Estimates, from a fitted model

compound | ML-estimated band gap [electron-volts]
Pr4S2.92Te0.08NCl3: 3.07
PbSe0.9945I0.0055: 0.24
RbGe5BO12: 4.81
CdBiSe2Cl: 1.53
EuBiGeO4: 2.13
Bi2Te1.47S1.53: 0.23
EuV1.98P0.02BiO8: 2.70
Rb2FeS2: 1.82
I-4 Ag0.9Cu1.1S4SnZn: 1.56
Ca1.8Sr0.2Os2O7: 0.19
Y6Tl9Sb5O26: 2.90
Ba2FeCr0.15Sc0.85Se5: 0.70
Cd2Os2O6.72S0.28: 0.41
Na5Ti6AgSe27: 1.08
YbNdO3: 4.03
FeTa0.39Nb0.61O3: 1.38
BaNi(SnO3)2: 2.52
Cs2ZrBr2Cl4: 4.05
Cs2Cd3Se4: 2.66
MnV2O7: 1.58
PrPt2H7Li0.8Ce0.2: 1.64
Pd0.975Mn0.945Fe0.105Te0.975: 0.94
C2/c LiLuO8W2: 4.39
Li2PSe0.4Te2.6: 1.40
Gd(AlO2)3: 6.83
Rb1.56Ni3.46Ti4.54O16: 1.71
In1.71Cu0.29Se2.9: 1.17
Eu4AsAgSe6: 1.36
Al1.1Ga1.9Fe: 0.32
SeGe3Si3: 1.08
Ce4Ba2Ta9O31: 2.78
Sb2.96As0.04Er0.9S6: 1.32